At the ML-DFT (r2SCAN) level, MnIn (space group R-3m, rhombohedral) shows a bulk modulus K of 60 GPa. According to ML-r2SCAN+rVV10, platinum diselenide monolayer supported on nickel disilicide (111) has an unrelaxed interfacial cleavage energy of 0.72 J/m². According to ML-r2SCAN+rVV10, bilayer CrSBr (remark: this method failed a lab check) has a reversible work of separation per unit interface area of 0.239 J/m². According to ML-DFT (r2SCAN), N3Bi2Se2(0001) (space group P-3m1, trigonal) has a γ_surf of 0.03 J/m². According to ML-HSE06+SOC, the interface of gallium phosphide with Al0.875Ga0.125As0.75P0.25, coherently strained to (001)-oriented InP (remark: this method failed a lab check) has a conduction band step from GaP to Al0.875Ga0.125As0.75P0.25 of 0.17 eV. According to ML-DFT (r2SCAN), the (101) surface of TiTaB2 (space group P21/m) has a γ_surf of 3.48 J/m². According to ML-r2SCAN+rVV10, CuHTe(100) (space group P-1, triclinic) has a γ_surf of 0.18 J/m². According to ML-r2SCAN+rVV10, Ti0.52Hf0.48O2 glass (remark: a learned potential made the glass) has a density of 6.74 g/cm³. At the ML-DFT (r2SCAN) level, SrLa2Cu2O6(101) (space group I4/mmm, tetragonal) shows a γ_surf of 1.03 J/m². At the ML-DFT (r2SCAN) level, Hf4SiSN6 (space group P-1, triclinic) shows an electron effective mass m* of 0.97 m_e. According to ML-HSE06+SOC, the interface of aluminum arsenide with Si1−xGex (x = 0.6875), coherently strained to (110)-oriented Ge (remark: this method failed a lab check) has a valence band step from Si0.3125Ge0.6875 to AlAs of -1.02 eV. According to ML-DFT (r2SCAN), Ca2Ru3O8 (space group C2/m, monoclinic) has a hole effective mass mp* of 5.7 m_e. According to ML-DFT (r2SCAN), the (01-15) surface of TiMnF4Ge2 (space group R-3m) has a WF of 4.02 eV. According to ML-r2SCAN+rVV10, the Si_Zr–Zr_Si double antisite in ZrSiS3 (space group P-31m, trigonal) (charge: 0) has an antisite pair formation energy (nearby sites) of 2.52 eV. According to ML-DFT (r2SCAN), PbYAgS3 (space group Pnma) has a bulk modulus K of 55 GPa. At the ML-r2SCAN+rVV10 with HSE06 band edges level, antimonene monolayer supported on iridium oxide (110) (remark: this method failed a lab check) shows an electron barrier height of 0.81 eV. At the ML-r2SCAN+rVV10 level, BaSrNF (space group R3m, rhombohedral) shows a formation energy per atom of -2.07 eV atom⁻¹. At the ML-DFT (r2SCAN) level, SrHg2CdF8 (space group I-4m2, tetragonal) shows an electron effective mass m* of 0.47 m_e. At the ML-r2SCAN+rVV10 with HSE06 band edges level, Fm-3m KBr(110) on P42/mnm MgTa2O6(100) shows a valence band step from MgTa2O6 to KBr of 0.56 eV. At the ML-r2SCAN+rVV10 level, Sr7YAg3Sb3Pd3O10 (space group R-3m, rhombohedral) shows a bulk modulus K of 94 GPa. According to ML-r2SCAN+rVV10, La0.51Al0.49O1.5 glass (remark: a learned potential made the glass) has a density of 4.99 g/cm³. At the ML-r2SCAN+rVV10 with HSE06 band edges level, S replacing Br (S_Br) in hexagonal cesium cadmium tribromide (under the most favorable growth conditions for the defect) (remark: further charges may be stable) shows a formation energy with the Fermi level at midgap of 1.09 eV. At the ML-r2SCAN+rVV10 level, amorphous B20Bi70Se10 (remark: a learned potential made the glass) shows an elastic modulus of 30.0 GPa. At the ML-r2SCAN+rVV10 level, Sc0.44Si0.34B0.22O1.67 glass (remark: a learned potential made the glass) shows an elastic modulus of 83 GPa.